Surrogate-model predictions

At the ML-estimated r2SCAN+rVV10 level, the bcc Ta(100)/trigonal TiTe₂(0001) interface shows a work per unit area to separate the interface into two free surfaces of 2.1 J m⁻².
According to ML-estimated r2SCAN+rVV10, the TiSi₂(010) (Cmcm)/orthorhombic Ge₂ON₂(110) interface (remark: this method failed a lab check: work of separation) has a work per unit area to separate the interface into two free surfaces of 2.3 J m⁻².
At the ML-estimated r2SCAN+rVV10 level, the orthorhombic VB(010)/rhombohedral RbSmO₂(101̄4) interface (remark: this method failed a lab check: work of separation) shows a work per unit area to separate the interface into two free surfaces of 1.4 J m⁻².
According to ML-estimated r2SCAN+rVV10, P63/mmc Re(0001) on Pm-3m PrHg(111) has a work per unit area to separate the interface into two free surfaces of 2.9 J m⁻².
At the ML-estimated r2SCAN+rVV10 level, the cubic AuZn(110)/tetragonal Cu₂CdSiTe₄(001) interface (remark: this method failed a lab check: work of separation) shows a work per unit area to separate the interface into two free surfaces of 0.9 J m⁻².
At the ML-estimated r2SCAN+rVV10 level, Ca(111) on TaN(10−11) (ε-TaN structure) (remark: this method has passed no lab check, and failed one on pairs that react) shows a reversible work per unit area to separate the interface into two free surfaces of 2.3 J m⁻².
At the ML-estimated r2SCAN+rVV10 level, the CsCl-type TbZn(100)/C49 ZrSi₂(021) interface shows a work per unit area to separate the interface into two free surfaces of 2.9 J m⁻².
According to ML-estimated r2SCAN+rVV10, the D03 Fe₃Si(111)/orthorhombic RuB₂(100) interface has a work per unit area to separate the interface into two free surfaces of 4.2 J m⁻².
At the ML-estimated r2SCAN+rVV10 level, the tetragonal Ta₂Si(101)/tetragonal ZnF₂(110) interface (remark: this method failed a lab check: work of separation) shows a work per unit area to separate the interface into two free surfaces of 1.2 J m⁻².
According to ML-estimated r2SCAN+rVV10, the orthorhombic Zr₃AlN(021)/rhombohedral As(0001) interface has a work per unit area to separate the interface into two free surfaces of 2.3 J m⁻².
At the ML-estimated r2SCAN+rVV10 level, the cubic Li₃Sb(111)/orthorhombic AgCuS(100) interface shows a work per unit area to separate the interface into two free surfaces of 0.8 J m⁻².
According to ML-estimated r2SCAN+rVV10, the orthorhombic Co₂Si(101)/rhombohedral RbSmSe₂(0001) interface (remark: this method failed a lab check: work of separation) has a work per unit area to separate the interface into two free surfaces of 0.5 J m⁻².